The numbers that follow are not calculations or measurements: all are machine-learned estimates of what the specified method would give. Some random noise has been added.

For TiN (001) deposited over carbon at a coverage of 0.59 ML on Ti-terminated Ti3AlC2 (0001) (remark: not checked against measurements), we find the estimated r2SCAN relaxed separation energy per unit area to be 1.2 J m-2.
For the Bi (0001)/bixbyite-type In2O3 (110) stack with chromium at a coverage of 1.62 ML between the layers (remark: this method failed a lab check: a work of adhesion's change between two substrates), the estimated r2SCAN+rVV10 relaxed film-substrate work of separation is 1.74 J m-2.
The estimated r2SCAN+rVV10 result for the work of separation (relaxed, with the impurity staying on whichever surface gives the lower energy) of TiAl (101)/IrO2 (100) with hydrogen at 1/3 monolayer coverage between film and substrate (remark: this method has passed no lab check, and failed one on pairs that react) is about 5.07 J m-2.
The estimated r2SCAN+rVV10 result for the relaxed separation energy per unit area of Ta (110) bonded to tetragonal zirconia-type HfO2 (001) with fluorine at an areal density of 10.5 nm^-2 in between (remark: this method failed a lab check: a work of adhesion's change between two substrates) is 1.1 J m-2.
Question: For Os (0001) deposited over a sheet density of 8.6e14 carbon atoms per cm² on B-terminated NbB2 (0001) (remark: not checked against measurements), what is the work of separation after relaxation in estimated r2SCAN? Answer: about 2.4 J m-2.
Method: estimated r2SCAN; property: work of separation; structure: Pd-terminated PdCoO2 (0001) coated with Pd (001), with silicon at an areal density of 10.9 nm^-2 at the boundary (remark: not checked against measurements); value: 4.8 J m-2.
For the separation energy per unit area (after relaxation, impurity kept on the side that minimizes the energy) for Ir (111) deposited over 10.5 atoms/nm² of boron on Al-terminated Ti3AlC2 (0001) (remark: this method has passed no lab check, and failed one on pairs that react), the estimated r2SCAN+rVV10 value is about 3.3 J m-2.
Note on the Ta (110)/bixbyite-type In2O3 (110) boundary decorated with carbon at a coverage of 1/3 ML (remark: not checked against measurements): relaxed separation energy per unit area with estimated r2SCAN is 2.94 J m-2.
